Surrogate-model predictions

crystal, space group, case, functional, remark, result
beta-Ga2O3, -, (W_Ga–In_Ga) defect complex, ML-HSE, shallow levels aren't counted, transition level above valence band (+2/+1) 2.38 eV
cubic NZr, No. 225, "diffusion of N-site La via N vacancies, rock-salt", surrogate r²SCAN, -, migration barrier 3.92 eV
Si, -, "diffusion of Si-site Br via Si vacancies, singly negative", ML-predicted r²SCAN, -, migration barrier 1.75 eV
beta-CSi, -, Mn interstitial defect complexed with vanadium on the C site, estimated HSE, -, binding energy (positive if they attract) (vanadium_C(+1) + Mn_i(+2) → vanadium_C–Mn_i(+3)) -0.19 eV
α-Al2O3, No. 167, (O_i–Cl_O) defect complex, estimated HSE, -, binding energy (positive if they attract) (Cl_O(+1) + O_i(+2) → Cl_O–O_i(+3)) -0.02 eV
InP, -, (N_P–As_In) defect complex, ML-estimated HSE, -, binding energy (positive if they attract) (As_In(+2) + N_P(0) → As_In–N_P(+2)) -0.08 eV
InGaZnO4, P2/m, "Al on Zn's site next to Be on Ga's site, an ordered alloy", ML-estimated HSE, -, binding energy (positive if they attract) (Fermi level at the valence band's top) -0.16 eV
GaP, -, (H_i–Si_P) defect complex, surrogate HSE, shallow levels aren't counted, transition level below conduction band (0/-2) 0.31 eV
β-N4Si3, No. 176, (Sn_Si–Fe_Si) defect complex, ML-estimated HSE, shallow levels aren't counted, transition level above valence band (0/-1) 1.27 eV
alpha-CaF2, -, (Li_Ca–C_F) defect complex, ML-HSE, shallow levels aren't counted, transition level above valence band (-2/-3) 7.34 eV
cubic ordered Si0.5Ge0.5, No. 216, "interstitial Zr (Zr_i) diffusion, ordered zinc-blende, doubly positive", ML-r²SCAN, -, migration barrier 1.83 eV
SeZn, -, "interstitial Hf (Hf_i) diffusion, singly positive", ML-predicted HSE, -, migration barrier 1.29 eV
tetragonal O2Zr, No. 137, "interstitial Co (Co_i) diffusion, tetragonal, triply positive", ML-r²SCAN, -, migration barrier 2.67 eV
wurtzite GaN, P63mc, Ba on Ga's site next to interstitial Ga, ML-predicted HSE, -, binding energy (positive if they attract) (Ba_Ga(-1) + Ga_i(+3) → Ba_Ga–Ga_i(+2)) 2.81 eV
cubic CeO2, -, vanadium interstitial defect complexed with Ca on the Ce site, ML-HSE, shallow levels aren't counted, transition level below conduction band (+1/0) 0.84 eV
wurtzite ZnO, P63mc, S on O's site next to Te on O's site, ML-estimated HSE, shallow levels aren't counted, transition level above valence band (+1/0) 0.75 eV
HfZrO4, Pc, "Na on Zr's site next to Sr on Hf's site, an ordered alloy", surrogate HSE, -, binding energy (positive if they attract) (Na_Zr(-3) + Sr_Hf(-2) → Na_Zr–Sr_Hf(-5)) -0.74 eV
AlN, -, (P_N–C_N) defect complex, ML-predicted HSE, shallow levels aren't counted, transition level above valence band (+2/+1) 0.99 eV
AlAs, -, "diffusion of Al-site Ta via Al vacancies, singly negative", ML-estimated HSE, -, migration barrier 2.03 eV
romarchite (OSn), -, (Mn_i–Sr_Sn) defect complex, surrogate HSE, shallow levels aren't counted, transition level below conduction band (+3/+2) 0.44 eV
Ge, -, (Zn_Ge–N_Ge) defect complex, surrogate HSE, -, binding energy (positive if they attract) (N_Ge(+1) + Zn_Ge(-2) → N_Ge–Zn_Ge(-1)) 1.41 eV
cuprite (Cu2O), -, (Zr_Cu–As_Cu) defect complex, ML-estimated HSE, -, binding energy (positive if they attract) (Fermi level at the valence band's top) -0.78 eV
tetragonal HfO4Si, No. 141, "diffusion of O-site Br via O vacancies, zircon-type, singly positive", estimated r²SCAN, -, migration barrier 4.16 eV
ZnTe, F-43m, Ga on Zn's site next to interstitial Te, estimated HSE, -, binding energy (positive if they attract) (Ga_Zn(-1) + Te_i(0) → Ga_Zn–Te_i(-1)) 0.58 eV